Machine-learning estimates, not calculations

PtSb(101̄1) [P6₃/mmc]/ZrIr₃(100) [Pm3̄m] interface
functional: ML-predicted r²SCAN+rVV10
work of separation: 3.4 J/m²

ZnAs₂(100) [P2₁/c]/Cs₂S₃(010) [Cmc2₁] interface
functional: ML-predicted r²SCAN+rVV10
work of separation: 0.4 J/m²

Bi₄Si₃O₁₂(110) [I4̄3d]/ScTaO₄(110) [P2/c] interface
functional: ML-predicted r²SCAN+rVV10
work of separation: 1.3 J/m²

ThNi₂(101̄0) [P6/mmm]/YCuS₂(101) [Pnma] interface
functional: ML-predicted r²SCAN+rVV10
remark: this method failed a lab check: work of separation
work of separation: 2.4 J/m²

P63/mmc C(0001) on Pmc21 ScAlN2(010) [wurtzite (10-10)]
functional: ML-predicted r²SCAN+rVV10
remark: this method failed a lab check: work of separation
work of separation: 0.6 J/m²

Mn₂Au(001) [I4/mmm]/NiTe₂(0001) [P3̄m1] interface
functional: ML-predicted r²SCAN+rVV10
work of separation: 1.9 J/m²

HfTe₅(010) [Cmcm]/Be(101̄1) [P6₃/mmc] interface
functional: ML-predicted r²SCAN+rVV10
work of separation: 0.4 J/m²

TmOI(001) [P4/nmm]/SiS₂(110) [Ibam] interface
functional: ML-predicted r²SCAN+rVV10
work of separation: 0.2 J/m²

Y₃Ge₄(001) [Cmcm]/RuAl(100) [Pm3̄m] interface
functional: ML-predicted r²SCAN+rVV10
work of separation: 4.4 J/m²

TaNi₂(001) [I4/mmm]/ZnGa₂Te₄(001) [I4̄] interface
functional: ML-predicted r²SCAN+rVV10
remark: this method failed a lab check: work of separation
work of separation: 2.3 J/m²

RuAl(110)–N-ended TaN(112̄1) (ε-TaN structure) interface
functional: ML-predicted r²SCAN+rVV10
remark: this method has passed no lab check, and failed one on pairs that react
work of separation: 3.3 J/m²

Fd-3m CoAl2O4(100) on Fm-3m NaCl(100)
functional: ML-predicted r²SCAN+rVV10
work of separation: 0.8 J/m²

Co₂FeAl(110) [Fm3̄m]/BiTi₈O₇(010) [Cmmm] interface
functional: ML-predicted r²SCAN+rVV10
work of separation: 2.7 J/m²

Cr(110) [Im3̄m]/MgAl₂O₄(110) [Fd3̄m] interface
functional: ML-predicted r²SCAN+rVV10
remark: this method failed a lab check: work of separation
work of separation: 1.8 J/m²

Nb₃Si(100) [P4₂/n]/ScAlN₂(010) [Pmc2₁] [wurtzite (10-10)] interface
functional: ML-predicted r²SCAN+rVV10
remark: this method failed a lab check: work of separation
work of separation: 2.9 J/m²

P4/mbm Hf3Si2(110) on P-6m2 ZrTe(10-11)
functional: ML-predicted r²SCAN+rVV10
work of separation: 3.2 J/m²

Rb₂Te(111) [Fm3̄m]/BaCO₃(100) [Pnma] interface
functional: ML-predicted r²SCAN+rVV10
work of separation: 0.2 J/m²

Cs₂O(0001) [R3̄m]/SrMg₂N₂(101̄1) [P3̄m1] interface
functional: ML-predicted r²SCAN+rVV10
work of separation: 0.2 J/m²

P63/mmc Ti2GaN(0001) on R-3 ZnGeO3(0001)
functional: ML-predicted r²SCAN+rVV10
remark: this method failed a lab check: work of separation
work of separation: 2.6 J/m²

Sb₂Te(0001) [P3̄m1]/IrO₂(110) [P4₂/mnm] interface
functional: ML-predicted r²SCAN+rVV10
work of separation: 1.5 J/m²

Fm-3m PbS(111) on R-3m KNdS2(10-11)
functional: ML-predicted r²SCAN+rVV10
work of separation: 0.5 J/m²

Ni(111) [Fm3̄m]/K₂S(110) [Fm3̄m] interface
functional: ML-predicted r²SCAN+rVV10
remark: this method failed a lab check: work of separation
work of separation: 1 J/m²

P4/nmm ZrSiS(001) on Fm-3m VN(100)
functional: ML-predicted r²SCAN+rVV10
work of separation: 0.9 J/m²

CoSn₂(101) [I4/mcm]/Nb(110) [Im3̄m] interface
functional: ML-predicted r²SCAN+rVV10
work of separation: 3.1 J/m²